To the reader: each result here is what a machine-learned model estimates the named functional would give, not a calculation or measurement. Some random noise has been added.

For the 1NN complex of a substitutional Zr atom with the B interstitial in silicon, estimated HSE06 gives the defect-pair binding energy (all species neutral, positive for attraction) as 3.63 eV.
Estimated interface segregation energy (referenced to the dopant inside the semiconductor, negative if the best interface site attracts it) for substitutional Sn at the interface that Si(110) forms with Ti3Cu4 (relaxed from COD 1525233) (remark: an idealized interface) (estimated r2SCAN): -0.6 eV.
Result for interstitial C in the first coordination shell of P on the O sublattice in wurtzite BeO, estimated HSE06 level, binding energy (separated minus paired, all defects neutral): 3.51 eV.
We consider a complex of a single Ag interstitial and In substituting for Si at nearest-neighbour separation in SiGe (F-43m) (remark: all defects neutral), for which the estimated HSE06 binding energy is 1.24 eV.
Q: What is the estimated HSE06 interstitial-to-cluster binding energy for interstitial Au attached to the AsV cluster in germanium (remark: all defects neutral)? A: 4.24 eV.
Result for a vacant site bordered by three Al and one As in substitutional positions in Si (Fd-3m), estimated HSE06 level, total complex binding energy (summed formation energies of the neutral constituents minus that of the neutral cluster): 4.7 eV.
Note on S substituting for Si at the ErSb (rock salt)/SiGe(110) interface (remark: an idealized interface): segregation energy (minimum dopant energy over interface sites minus its energy within the semiconductor) with estimated r2SCAN is about -3.2 eV.
Estimated r2SCAN predicts the relaxed interfacial work of separation for an overlayer of TiN(001) on C40-type TaSi2(10-11) with a sheet density of 2.7e14 Al atoms per cm² at the buried interface (remark: not checked against measurements) to be 0.9 J/m2.
The estimated HSE06 data give the stepwise interstitial binding energy for the defect in Si (Fd-3m) made by adding interstitial H to a vacant site bordered by one Mg in substitutional positions (remark: all defects neutral) as about 2.1 eV.
Checked the estimated r2SCAN segregation energy (minimum dopant energy over interface sites minus its energy within the semiconductor) for an extra B atom between lattice sites at the buried interface of Mo3Ge (A15)-covered SiGe(110) (remark: an idealized interface) and got -3.9 eV.
For the relaxed interfacial work of separation of MgGa2O4(001) (spinel structure) coated with Pt(111), with 13.0 O atoms per square nanometre at the boundary (remark: not checked against measurements), estimated r2SCAN yields about 0.07 J/m².
Based on estimated HSE06, the binding energy for C at a site normally held by Si immediately neighbouring one Ag atom in place of a host Si atom in SiGe, ordered as zinc blende (the real alloy is random) (remark: all defects neutral) is estimated at 0.20 eV.
In the case of an overlayer of TiN(001) on ilmenite-type ZnTiO3(10-14) with a sheet density of 8.0e14 Mn atoms per cm² at the buried interface (remark: this method failed a lab check: a work of adhesion's change between two substrates), the film-substrate work of separation (including relaxation, with the impurity remaining on the surface where it is more stable) from estimated r2SCAN+rVV10 is 1.91 J/m².
